Machine-learning estimates, not calculations

| Compound | Theory | Remark | Work of separation [J/m²] |
|---|---|---|---|
| Li(110)/ZrO2-terminated BaZrO<sub>3</sub>(001) (cubic perovskite type) interface | ML-estimated r2SCAN+rVV10 | this method failed a lab check: a work of adhesion's change between two substrates | 1.06 |
| film of orthorhombic PdGe(011) on cubic TmAu(100) | ML-estimated r2SCAN+rVV10 | - | 3.05 |
| film of cubic TmMg(100) on cubic LaRu<sub>2</sub>(110) | ML-estimated r2SCAN+rVV10 | - | 3.52 |
| film of rhombohedral NaScO<sub>2</sub>(10-14) on orthorhombic PbBr<sub>2</sub>(101) | ML-estimated r2SCAN+rVV10 | - | 0.46 |